Properties predicted by machine learning for known or invented materials:

## Ge6Zr8Mo3F6Te5Se2S15 (P3)
ML-r²SCAN+rVV10 results
r2SCAN-BTE orientationally averaged lattice thermal conductivity at 300 K in the isotopically pure limit: 8.7 W/mK

## Sc2Ir3Ga9 (Cmcm, no. 63)
ML-r²SCAN results
estimated band gap E_g: 0.00 eV

## Sb16H14N4O3S (P-1, no. 2)
ML-HSE results
estimated band gap E_g: 1.04 eV

## CrW on an amorphous ZrO2 substrate
ML-r²SCAN results
remark: a learned potential made the glass; this method failed a lab check
EWF: 4.07 eV

## TmS2 (P4/nmm), (112) surface
ML-r²SCAN+rVV10 results
work function φ: 4.45 eV

## Hf0.73Nb0.27O2.135 glass
ML-r²SCAN with HSE06's shift results
remark: a learned potential made the glass; this method failed a lab check
estimated band gap energy by the Tauc method: 4.36 eV

## Ba4LaTa3O12 (C2/m, no. 12)
ML-r²SCAN results
remark: without LO-TO splitting
highest-frequency Γ mode without LO–TO splitting: 787 cm⁻¹

## Al2SeS5(2-21) surface (P1, no. 1)
ML-r²SCAN+rVV10 results
specific surface energy: 0.29 J/m²

## crystalline W3Si on amorphous HfO2
ML-r²SCAN results
remark: a learned potential made the glass
work of separation W_sep without relaxation: 2.47 J/m²

## CaCuAs (P63/mmc, no. 194)
ML-r²SCAN results
estimated band gap E_g: 0.12 eV

## Ge0.14As0.12S0.74 glass
ML-HSE results
remark: a learned potential made the glass
estimated band gap excluding tail states: 3.06 eV

## Be2GeTiN4(110) surface (I-4, no. 82)
ML-r²SCAN results
specific surface energy: 2.16 J/m²

## Ge0.26Si0.12Te0.62 glass
ML-r²SCAN with HSE06's shift results
remark: a learned potential made the glass; this method failed a lab check
estimated band gap energy by the Tauc method: 0.64 eV

## CdGeO3 (Pnma, no. 62), neutral vacancy on the cadmium sublattice (V_Cd), in the cadmium-rich limit
ML-r²SCAN results
formation energy E_f: 5.75 eV

## Pd(111) on LiGaO2(010) (β-NaFeO2 structure)
ML-r²SCAN+rVV10 results
remark: this method failed a lab check
W_sep: 1.43 J/m²

## ZrMnIr6(001) surface (P4/mmm, no. 123)
ML-r²SCAN results
ΔE_CO* (r2SCAN): -2.55 eV

## amorphous In0.9Ca0.1O1.45 on GaN
ML-r²SCAN with hybrid band edges results
remark: a learned potential made the glass; this method failed a lab check
conduction band offset (In0.9Ca0.1O1.45 minus GaN): -1.53 eV

## K3Nb9SiO20 (R-3, no. 148)
ML-r²SCAN+rVV10 results
estimated band gap E_g: 0.38 eV

## FeLi2As4 (C2/m)
ML-r²SCAN results
ΔH_f: -0.28 eV/atom

## Rh(111) on TaB(111) (CrB structure)
ML-r²SCAN+rVV10 results
remark: this method failed a lab check
W_sep: 5.32 J/m²

## CrPd6Ge (P4/mmm, no. 123)
ML-r²SCAN results
Drude plasma frequency: 3.24 eV

## RbHf3Zn3Ga6SbS21 (C2/m, no. 12), temperature: 300
ML-r²SCAN results
r2SCAN-BTE orientationally averaged lattice thermal conductivity at 300 K in the isotopically pure limit: 1.16 W/mK

## InGaAs (56.25% In)/GaSb heterostructure, strained to GaSb (001)
ML-HSE06+SOC results
remark: this method failed a lab check
valence band step from GaSb to In0.5625Ga0.4375As: -0.40 eV

## β-(Al0.375Ga0.625)2O3/β-Al0.75In0.25GaO3 heterostructure, strained to β-Al1.25Ga0.75O3 (−201)
an ML model of a dielectric-dependent hybrid+SOC results
remark: this method failed a lab check
conduction band step from β-Al0.75Ga1.25O3 to β-Al0.75In0.25GaO3: -0.15 eV

## amorphous SiO2–HfO2 dielectric stack incorporating a layer of Sc–Sr–O with cation fractions of 75% Sc and 25% Sr
ML-r²SCAN results
remark: a learned potential made the glass; this method failed a lab check; the HfO2 is largely crystalline
threshold voltage shift ΔV_th: -0.453 V

## β-AlGaO3/β-Al0.75In0.5Ga0.75O3 heterostructure, strained to β-In0.25Ga1.75O3 (010)
an ML model of a dielectric-dependent hybrid+SOC results
remark: this method failed a lab check
valence band step from β-Al0.75In0.5Ga0.75O3 to β-AlGaO3: 0.00 eV

## LaGaP2(01-12) surface (P3121, no. 152), from the bulk band edges
ML-HSE results
ionization potential (IP): 4.72 eV

## BiGaO3 (Pbcm), (010) surface, from the bulk band edges
ML-r²SCAN results
ionization potential (IP): 5.07 eV

## Cs2TeO2F4 (C2/m, no. 12)
ML-r²SCAN results
estimated band gap E_g: 3.86 eV

## Ba3ScAl8 (R3m, no. 160)
ML-r²SCAN results
Drude plasma frequency: 4.04 eV

## SrPd2BeO6 (Cmmm, no. 65), at a temperature of 300 K
ML-r²SCAN results
isotopically pure lattice thermal conductivity: 22.1 W/mK

## Sc2Ti2O7(12-1) surface (P21/c, no. 14)
ML-r²SCAN results
ionization potential (IP): 7.19 eV